| Compound | Symmetry | Case | Functional | Remark | Result |
|---|---|---|---|---|---|
| trigonal Ti8Ga4C3N | No. 164 | - | ML-r2SCAN meta-GGA | - | ε2 at 5 eV excluding the intraband (Drude) term 12.8 |
| tetragonal ZrSiSe(001) deposited on orthorhombic Ag3Sn(100), lattice match 3 | - | - | ML-r2SCAN+rVV10 | - | work function of the film minus that of the substrate 0.35 eV |
| hexagonal Na8Te3P2Se2 | No. 194 | - | ML-r2SCAN+rVV10 | - | energy separation to the next conduction band 0.16 eV |
| trigonal Sr3CaSb2O9 | No. 164 | - | ML-r2SCAN + SOC | - | conduction-band spin splitting 0.0 meV |
| tetragonal GeAsRh | No. 122 | - | ML-r2SCAN meta-GGA | - | stiffness coefficient c12 96 GPa |
| rhombohedral RbHoSe2(10-14) covered by cubic GaP(111)B | - | - | ML-r2SCAN+rVV10 with HSE06 band edges | 4f levels left out | electron barrier from the substrate into the film 0.34 eV |
| C21H18O7 | P1 | - | ML-r2SCAN+rVV10 shifted to the HSE06 gap | - | maximum theoretical PV efficiency for a 0.5-micrometer-thick absorber (direct absorption only) 0.9 % |
| rhombohedral Sr8Ir8Se7O21 | No. 166 | - | ML-HSE06 hybrid DFT | - | clamped-ion polarisability 85 Å³ per formula unit |
| tetragonal RbAl(NH2)4 | No. 85 | - | ML-r2SCAN+rVV10 and r2SCAN | - | wavenumber of the most intense infrared band 1492 cm^-1 |
| rhombohedral PuTe6I3 | No. 167 | at 300 K | ML-r2SCAN+rVV10 | - | thermal diffusivity of the lattice 0.54 mm²/s |
| orthorhombic MgHoO2 | No. 71 | - | ML-r2SCAN meta-GGA | - | density ρ 7.31 g/cm^3 |
| tetragonal SrAgGa6 | No. 123 | - | ML-r2SCAN meta-GGA | - | energy of the lowest-lying plasmon 12.9 eV |